Surrogate-model predictions

Q: What does ML-HSE06 give for the V_O-Cu_i complex in monoclinic HfO2 (remark: shallow levels aren't counted)?
A: The 0/-1 transition level relative to the CBM (downward) is 0.76 eV.